# Estimates from a network trained on simulations for real and hypothetical materials

Ca2As2O7 (space group C2/c), N on O's site | ML-r2SCAN with HSE06 band edges (remark: further charges may be stable) | transition level above valence band (+1/0): 1.2 eV